Machine-learning estimates, not calculations

ML-predicted r2SCAN+rVV10 predicts that R3m RbIO3(11-20) on I4/mmm Nd2O2Te(103) has a work of separation of 0.87 J/m². ML-predicted r2SCAN+rVV10 predicts that a Ce(111) coating on HfO2(100) (polar orthorhombic hafnia structure) (remark: this method failed a lab check: a work of adhesion's change between two substrates) has a work of separation of 2.05 J/m². ML-predicted r2SCAN+rVV10 gives a Fm-3m CrN(100)/I-42d CuGaSe2(101) stack a work of separation of 1.06 J/m². ML-predicted r2SCAN+rVV10 predicts that a R-3m Ba2NF(10-14)/Fd-3m Si(100) stack has a work of separation of 2.8 J/m². ML-predicted r2SCAN+rVV10 predicts that a P6/mmm ZrB2(10-11)/P2_13 RhSi(111) stack has a work of separation of 3.47 J/m². ML-predicted r2SCAN+rVV10 gives an Im-3m V(100)/P6_3/mmc YCuO2(10-10) stack (remark: this method failed a lab check: work of separation) a work of separation of 2.03 J/m². ML-predicted r2SCAN+rVV10 predicts that a Fm-3m YH2(111)/Pmmn RuB2(110) stack has a work of separation of 2.58 J/m². ML-predicted r2SCAN+rVV10 gives a Fm-3m CaSe(100)/P6_3/mmc BaAgP(10-10) stack a work of separation of 0.46 J/m².